Surrogate-model predictions

We ran ML-predicted DFT-HSE06 on nickel diffusing interstitially in bixbyite In2O3 in Ia-3 (q=+1) and found that its migration barrier is 0.54 eV.

We ran ML-DFT-HSE06 on migration of the Fe_Be–Va_Be pair in wurtzite BeO in P6_3mc (q=0) and found that its migration barrier is 2.56 eV.

When Sc on Si's site next to interstitial Ni in 4H-SiC in P63mc is calculated with surrogate DFT-HSE06, the E_b (positive means attraction) for Fermi energy at the valence band edge is 1.13 eV.

When a beryllium-for-hafnium substitution next to copper in an interstitial position in monoclinic HfO2 is calculated with ML-DFT-HSE06 (remark: shallow levels aren't counted), the charge-state transition level (+/0) referenced to the VBM is 1.28 eV.

We ran ML-estimated DFT-HSE06 on a niobium-for-gallium substitution next to an oxygen-for-nitrogen substitution in GaN and found that its E_b (positive means attraction) for Nb_Ga[+] + O_N[+] -> (Nb_Ga-O_N)[2+] is -0.46 eV.

When Sb migration by the vacancy mechanism in Si in Fd-3m (diamond-cubic, on Si's site, paired with a vacancy of Si, charge 0) is calculated with ML-DFT-r2SCAN, the migration barrier is 1.28 eV.

We ran ML-estimated DFT-HSE06 on a vacant aluminum site next to copper in an interstitial position in theta-Al2O3 in C2/m and found that its E_b (positive means attraction) for Va_Al[−] + Cu_i[2+] -> (Va_Al-Cu_i)[+] is 3.46 eV.

When P on O's site next to Zn on Ga's site in β-Ga2O3 in C2/m is calculated with ML-estimated DFT-HSE06, the E_b (positive means attraction) for Fermi energy at the conduction band edge is -0.45 eV.

We ran estimated DFT-HSE06 on a chlorine-for-nitrogen substitution next to hydrogen in an interstitial position in zinc blende BN and found that its E_b (positive means attraction) for neutral defects is 3.2 eV.

When S on O's site next to a vacancy of O in MgO in Fm-3m is calculated with surrogate DFT-HSE06 (remark: shallow levels aren't counted), the charge-state transition level (2+/+) referenced to the VBM is 2.89 eV.

We ran surrogate DFT-HSE06 on a silicon-for-aluminum substitution next to chromium in an interstitial position in AlN and found that its E_b (positive means attraction) for Si_Al[+] + Cr_i[+] -> (Si_Al-Cr_i)[2+] is -0.48 eV.

We ran ML-predicted DFT-HSE06 on a lithium-for-hafnium substitution next to an yttrium-for-hafnium substitution in monoclinic ordered Hf0.5Zr0.5O2 in Pc (an ordered alloy) (remark: shallow levels aren't counted) and found that its charge-state transition level (−/2−) referenced to the VBM is 1.44 eV.

We ran estimated DFT-HSE06 on a tin-for-gallium substitution next to chlorine in an interstitial position in AsGa and found that its E_b (positive means attraction) for Sn_Ga[+] + Cl_i[−] -> (Sn_Ga-Cl_i)[0] is 0.44 eV.

When a scandium-for-silicon substitution next to lithium in an interstitial position in alpha-quartz O2Si is calculated with ML-predicted DFT-HSE06, the E_b (positive means attraction) for neutral defects is 7.43 eV.